Surrogate-model predictions

Q: What does estimated r2SCAN+rVV10 give for the cubic ZrN(100)/MAX-phase Ti2GaN(10-11) interface?
A: The work of separation is 1.8 J/m².

Q: What does estimated r2SCAN+rVV10 give for Pnma PdSi(011) on I4/mmm Gd2BiO2(001)?
A: The work of separation is 2.4 J/m².

Task: estimate the estimated r2SCAN+rVV10 result for Fd-3m LaNi2(100) on Immm LiC(011) (remark: this method failed a lab check: work of separation).
Answer: work of separation 1.6 J/m²

Task: estimate the estimated r2SCAN+rVV10 result for the orthorhombic Pd3B(110)/1T'-MoTe2(001) interface.
Answer: work of separation 1.2 J/m²